However they are worded, all statements below give machine-learned estimates of the named method's results, not calculations or measurements. Some random noise has been added.

The entry for the complex formed by a substitutional Si impurity at the O site and a substitutional Cd impurity at the Zn site in ZnO records the ML-predicted HSE06 pair binding energy (positive = bound) for neutral pair from neutral constituents as -0.10 eV.
Result for the aluminum-zirconium pair (Al_i–Zr_i) in cubic cadmium telluride, ML-predicted HSE06 level, pair binding energy (energy released on pairing) for neutral defects: 1.37 eV.
What does ML-predicted HSE06 give for the binding energy (positive if they attract) (between neutral defects) of the (Mo_Cu–P_Cu) defect complex in cuprite (dicopper oxide)? 2.66 eV.
The ML-predicted HSE06 number for the binding energy (positive if they attract) (between neutral defects) of the complex formed by interstitial sulfur and oxygen at the nitrogen position in h-BN is 4.4 eV.
Q: What is the ML-predicted HSE06 pair binding energy (neutral pair from neutral constituents, positive if bound) for the Au-Be pair (Au_Zn–Be_Zn) in zincblende ZnSe (F4̄3m)? A: about 0.4 eV.
Using ML-predicted HSE06, we find that the binding energy Eb for neutral defects (energy cost of separating the pair) for a vacancy of N next to interstitial W in wurtzite AlN (P63mc) is about 3.4 eV.
Checked the ML-predicted HSE06 binding energy of the complex for neutral pair from neutral constituents (isolated defects minus complex) for Si on Zn's site next to interstitial Nb in wurtzite ZnO (P63mc) and got -0.54 eV.
Our ML-predicted HSE06 estimate of the pairing energy (isolated neutral defects minus neutral pair, positive if bound) for a pair of adjacent defects in 1L-MoS$_2$ comprising tungsten at a site normally held by Mo and the ruthenium-on-Mo substitution is about 0.52 eV.
For Sb on As's site next to interstitial Ni in zinc-blende GaAs (F-43m), ML-predicted HSE06 gives the binding energy E_b (positive = bound) for neutral pair from neutral constituents as 0.16 eV.
For interstitial B next to interstitial Nb in tetragonal SrTiO3 (I4/mcm), the binding energy (positive if they attract) (between neutral defects) at the ML-predicted HSE06 level of theory is -0.50 eV.
